Surrogate-model predictions

Pm-3m TmAu(100) on I4/mmm Ba4As2O(001) / surrogate r²SCAN+rVV10 (remark: this method failed a lab check: work of separation) / work of separation 1.27 J/m²
Ta₅B₆ (010)/MgB₂ (0001) interface / surrogate r²SCAN+rVV10 / work of separation 5.38 J/m²
P63/mmc Sm(0001) on Pm-3n Nb3Au(100) / surrogate r²SCAN+rVV10 / work of separation 3.16 J/m²
ScNi₂ (100)/Nb₄N₅ (001) interface / surrogate r²SCAN+rVV10 / work of separation 3.7 J/m²
IrO₂ (110)/cubic ZnS (110) interface / surrogate r²SCAN+rVV10 (remark: this method failed a lab check: work of separation) / work of separation 1.23 J/m²
PtSi (011)/Rb₂TeCl₆ (100) interface / surrogate r²SCAN+rVV10 (remark: this method failed a lab check: work of separation) / work of separation 0.46 J/m²
Ta (100)/V₃B₂ (100) interface / surrogate r²SCAN+rVV10 / work of separation 5.26 J/m²
Ca₃PN (110)/Ag₂GeS₃ (100) interface / surrogate r²SCAN+rVV10 / work of separation 1.11 J/m²
P63/mmc Ti(0001) on Pm-3n Nb3Au(111) / surrogate r²SCAN+rVV10 / work of separation 4.21 J/m²
Sn (100)/WSe₂ (0001) interface / surrogate r²SCAN+rVV10 (remark: this method failed a lab check: work of separation) / work of separation 0.4 J/m²
YMg (110)/AuSn (10-11) interface / surrogate r²SCAN+rVV10 / work of separation 2.38 J/m²
Pd₃S (001)/CaTiO₃ (001) interface / surrogate r²SCAN+rVV10 (remark: this method failed a lab check: work of separation) / work of separation 1.09 J/m²
IrO₂ (110)/YPt₃ (100) interface / surrogate r²SCAN+rVV10 / work of separation 3.48 J/m²
HfW₂ (110)/CsS (101) interface / surrogate r²SCAN+rVV10 (remark: this method failed a lab check: work of separation) / work of separation 1.3 J/m²
NiSb₂ (010)/Nb₂₁S₈ (110) interface / surrogate r²SCAN+rVV10 / work of separation 2.94 J/m²
Si₂N₂O (010)/Sb (0001) interface / surrogate r²SCAN+rVV10 (remark: this method failed its lab check) / work of separation 0.52 J/m²